A fitted model's guesses for materials that may not exist.

an orthorhombic YGe(001)/hexagonal AlN(11$\bar{2}$0) stack was studied in ML-r2SCAN+rVV10 (remark: this method failed a lab check), where its work per unit area to separate the interface into two free surfaces equals 1.48 J/m².
Within an ML model of a learned potential, amorphous As26Se62Te12 is found to have a ρ of 4.45 g/cm^3.
Within an ML model of a dielectric-dependent hybrid with spin–orbit coupling, the La$_{0.5}$Y$_{0.5}$ScO$_3$/La$_{0.5}$Y$_{0.5}$Al$_{0.25}$Sc$_{0.75}$O$_3$ heterojunction (substrate: Ca$_{0.5}$Pb$_{0.5}$Zr$_{0.5}$Ge$_{0.5}$O$_3$(001)) (remark: this method failed a lab check) is found to have an electron barrier from La$_{0.5}$Y$_{0.5}$ScO$_3$ into La$_{0.5}$Y$_{0.5}$Al$_{0.25}$Sc$_{0.75}$O$_3$ of 0.06 eV.
RaYb2NiO5 (Immm) was studied in ML-r2SCAN+U, where its hole mass equals 2.11 mₑ.